Machine-learning estimates, not calculations

Calculations on trigonal titanium disulfide (0001)/rhombohedral strontium nitride iodide (0001) with surrogate r2SCAN+rVV10 yield an interface separation energy of 0.15 J/m^2.
With surrogate r2SCAN+rVV10, we obtain for rhodium (001) bonded to molybdenum dioxide (−101) (remark: this method has passed no lab check, and failed one on pairs that react) a work of interfacial separation per unit area of 2.24 J/m^2.